film of Pd(001) on anatase-structured TiO₂(001) | ML-r²SCAN+rVV10 (remark: this method failed a lab check) | work of separation: 1.41 J/m²
Al(001) on Pd-ended PdCoO2(0001) (delafossite structure) | ML-r²SCAN+rVV10 (remark: this method failed a lab check) | work of separation: 5.47 J/m²
film of CuZn(110) on TaB(101) | ML-r²SCAN+rVV10 (remark: this method failed a lab check) | work of separation: 3.35 J/m²
film of Co(0001) on RuO₂(101) | ML-r²SCAN+rVV10 (remark: this method failed a lab check) | work of separation: 2.82 J/m²
film of Zn(0001) on NiGe(111) | ML-r²SCAN+rVV10 (remark: this method failed a lab check) | work of separation: 1.65 J/m²
Pd(111) on Ca-ended CaTiO3(010) (orthorhombic perovskite structure) | ML-r²SCAN+rVV10 (remark: this method failed a lab check) | work of separation: 1.15 J/m²
film of CuPd(110) on Pb-terminated PbTiO₃(100) | ML-r²SCAN+rVV10 (remark: this method failed a lab check) | work of separation: 1.08 J/m²
film of Cr(110) on quartz-structured GeO₂(0001) | ML-r²SCAN+rVV10 (remark: this method failed a lab check) | work of separation: 1.75 J/m²